We used a machine-learned model to estimate what the named method would give for every value below; these are not calculations or measurements. Some random noise has been added.

The relaxed work of separation (cost per unit area of detaching the film, with the impurity on the more favourable face) obtained with surrogate r2SCAN for a film of NiAl(110) on Mo2C(111) with an amount of nitrogen equivalent to 0.61 ML at the interface (remark: not checked against measurements) is 1.8 J m-2.
If surrogate r2SCAN+rVV10 is used for the Au(001)-on-TaN-ended Ta2N(10-11) interface carrying fluorine at a dose of 1.4e15 cm^-2 (remark: this method has passed no lab check, and failed one on pairs that react), the resulting work of separation (relaxed, with the impurity staying on whichever surface gives the lower energy) is about 0.2 J m-2.
The surrogate r2SCAN+rVV10 number for the relaxed work of separation (cost per unit area of detaching the film, with the impurity on the more favourable face) of Ti(0001) on Sr-ended SrHfO3(010) with sulfur at a dose of 1.0e15 cm^-2 where the two meet (remark: this method failed a lab check: a work of adhesion's change between two substrates) is 1.0 J m-2.
With surrogate r2SCAN, the relaxed adhesion energy (work per area to split the interface, minimized over which surface keeps the impurity) for the Pd(111)/tetragonal zirconia-type ZrO2(001) interface with an amount of nitrogen equivalent to 0.17 ML (remark: not checked against measurements) is about 0.40 J m-2.
The table lists the surrogate r2SCAN+rVV10 impurity-modified work of separation for the Cr(110)-on-VC(110) interface carrying fluorine at a coverage of 2/3 ML (remark: this method has passed no lab check, and failed one on pairs that react) as 1.4 J m-2.
With the surrogate r2SCAN+rVV10 functional, the work of separation (relaxed separated slabs minus the joined interface, per unit area, with the impurity on its preferred side) for Cu(001) on polar orthorhombic hafnia-type HfO2(110) with fluorine impurities at 8.2e14 cm⁻² where the two meet (remark: this method failed a lab check: a work of adhesion's change between two substrates) works out to 1.5 J m-2.
If you need the relaxed work of separation for V(110) in contact with LiTaO3(10-10) across an interface containing carbon impurities at 4.3e14 cm⁻² (remark: this method failed a lab check: a work of adhesion's change between two substrates), surrogate r2SCAN+rVV10 gives 2.1 J m-2.
The predicted relaxed separation work for a layer of Ag(001) on a substrate of MgF2(100) with an amount of boron equivalent to 0.20 ML sandwiched between them (remark: not checked against measurements), using surrogate r2SCAN, is 0.1 J m-2.
The relaxed separation energy per unit area for the Ir(111)/GaN(10-10) interface with 9.1e14 atoms/cm² of manganese (remark: not checked against measurements), according to surrogate r2SCAN, is 2.6 J m-2.
This section concerns a layer of Co(0001) on a substrate of CaF2(111) with hydrogen at an areal density of 3.9 nm^-2 sandwiched between them (remark: this method failed a lab check: a work of adhesion's change between two substrates), whose relaxed work of adhesion in surrogate r2SCAN+rVV10 is 0.46 J m-2.
